Machine-learning estimates, not calculations

Crystal; Space group; System; Method; Result
cuprite Cu2O; -; silicon–fluorine defect pair (Si_Cu–F_i); estimated HSE06 hybrid DFT; association energy (positive = bound) for neutral pair from neutral constituents 2.18 eV
AlN; -; germanium–sodium defect pair (Ge_Al–Na_Al); ML-HSE06 hybrid DFT; association energy (positive = bound) for neutral pair from neutral constituents 4.83 eV
monoclinic O2Zr; -; silicon–tungsten defect pair (Si_Zr–W_Zr); ML-estimated HSE06 hybrid DFT; association energy (positive = bound) for (Si_Zr–W_Zr)^••• formed from Si_Zr^• + W_Zr^•• 0.26 eV
monoclinic HfO2; P2_1/c; beryllium–indium defect pair (Be_Hf–In_Hf); estimated HSE06 hybrid DFT; association energy (positive = bound) for (Be_Hf–In_Hf)′′′ formed from Be_Hf′′ + In_Hf′ -0.15 eV
Si; -; chlorine–lithium defect pair (Cl_i–Li_i); ML-HSE06 hybrid DFT; association energy (positive = bound) for (Cl_i–Li_i)^× formed from Cl_i^× + Li_i^• + e⁻ 0.68 eV
GaN; -; phosphorus–copper defect pair (P_N–Cu_i); surrogate HSE06 hybrid DFT; association energy (positive = bound) for (P_N–Cu_i)^•• formed from P_N^× + Cu_i^•• 0.32 eV
alpha-quartz O2Si; P3_221; tellurium–yttrium defect pair (Te_O–Y_Si); ML-predicted HSE06 hybrid DFT; association energy (positive = bound) for neutral pair from neutral constituents 2.93 eV
monoclinic HfO4Zr; Pc; oxygen–scandium defect pair (O_Zr–Sc_Hf), ordered alloy structure; ML-predicted HSE06 hybrid DFT; association energy (positive = bound) for (O_Zr–Sc_Hf)′′ formed from O_Zr′ + Sc_Hf′ 0.22 eV
OZn; -; carbon–chlorine defect pair (C_O–Cl_O); ML-predicted HSE06 hybrid DFT; association energy (positive = bound) for (C_O–Cl_O)^× formed from C_O′ + Cl_O^• 0.64 eV
zinc-blende SZn; -; copper–hydrogen defect pair (Cu_i–H_i); ML-estimated HSE06 hybrid DFT; association energy (positive = bound) for neutral pair from neutral constituents 2.58 eV
β-N4Si3; -; zirconium–hydrogen defect pair (Zr_Si–H_i); ML-HSE06 hybrid DFT; association energy (positive = bound) for neutral pair from neutral constituents 0.63 eV
rutile SnO2; P42/mnm; As on Sn's site next to Fe on Sn's site; ML-estimated HSE06 hybrid DFT; association energy (positive = bound) for (As_Sn–Fe_Sn)^• formed from As_Sn^• + Fe_Sn^× 0.17 eV
AsGa; -; sodium–zinc defect pair (Na_Ga–Zn_Ga); ML-estimated HSE06 hybrid DFT; association energy (positive = bound) for (Na_Ga–Zn_Ga)^× formed from Na_Ga^× + Zn_Ga′ + h⁺ 0.3 eV
4H-SiC; P63mc; B on C's site next to interstitial K; ML-estimated HSE06 hybrid DFT; association energy (positive = bound) for (B_C–K_i)^× formed from B_C′ + K_i^• 0.83 eV
α-Al2O3; R-3c; vacancy of Al next to interstitial K; ML-estimated HSE06 hybrid DFT; association energy (positive = bound) for (V_Al–K_i)′′ formed from V_Al′′′ + K_i^• 2.81 eV
hafnon (HfO4Si); -; magnesium–vacancy defect pair (Mg_Si–V_O); estimated HSE06 hybrid DFT; association energy (positive = bound) for (Mg_Si–V_O)^× formed from Mg_Si′′ + V_O^•• 3.01 eV
2H-MoS2; -; indium–vacancy defect pair (In_Mo–V_S); estimated HSE06 hybrid DFT; association energy (positive = bound) for (In_Mo–V_S)^× formed from In_Mo′ + V_S^× + h⁺ 0.65 eV
hexagonal La2O3; P-3m1; Sr on La's site next to Ti on La's site; ML-HSE06 hybrid DFT; association energy (positive = bound) for (Sr_La–Ti_La)′ formed from Sr_La′ + Ti_La^× 0.15 eV
GaP; -; vacancy–nickel defect pair (V_Ga–Ni_i); ML-HSE06 hybrid DFT; association energy (positive = bound) for (V_Ga–Ni_i)′′ formed from V_Ga′′ + Ni_i^× 1.66 eV
diamond (C); -; magnesium–iron defect pair (Mg_C–Fe_i); surrogate HSE06 hybrid DFT; association energy (positive = bound) for neutral pair from neutral constituents 5.96 eV
Ge; -; chlorine–nitrogen defect pair (Cl_i–N_i); surrogate HSE06 hybrid DFT; association energy (positive = bound) for Fermi energy at mid-gap 1.46 eV
ZrSiO4; I41/amd; Cu on Zr's site next to Li on Zr's site; estimated HSE06 hybrid DFT; association energy (positive = bound) for (Cu_Zr–Li_Zr)′ formed from Cu_Zr′ + Li_Zr^× 1 eV
bixbyite In2O3; -; hydrogen–hydrogen defect pair (H_i–H_i); ML-predicted HSE06 hybrid DFT; association energy (positive = bound) for (H_i–H_i)^•• formed from H_i^• + H_i^• -0.28 eV
rutile O2Ti; P4_2/mnm; niobium–chromium defect pair (Nb_Ti–Cr_i); surrogate HSE06 hybrid DFT; association energy (positive = bound) for (Nb_Ti–Cr_i)^•••• formed from Nb_Ti^• + Cr_i^••• -0.06 eV